Task: estimate the ML-r2SCAN result for PtGe2O6 [#136].
Answer: ε∞ (r2SCAN) 5.47

Q: What does ML-r2SCAN give for Ca2BiTaO6 [#4]?
A: The ε∞ (r2SCAN) is 4.51.

Task: estimate the ML-PBEsol+U result for EuOCl [#129].
Answer: electronic dielectric constant 4.83

Task: estimate the ML-HSE06 result for Cs3In2P3 [#11].
Answer: electronic dielectric constant 6.24

Q: What does ML-r2SCAN+U and HSE06 give for KMo2(TaO4)3 [C2]?
A: The electronic dielectric constant is 5.11.

Q: What does ML-r2SCAN and r2SCAN+rVV10 give for La5Tl5As4S6 [#1]?
A: The electronic dielectric constant is 10.3.

Q: What does ML-r2SCAN give for Bi2MgGeO6 [#113]?
A: The ε∞ (r2SCAN) is 4.94.

Task: estimate the ML-r2SCAN result for Zn4OS3 [#215].
Answer: ε∞ (r2SCAN) 5.38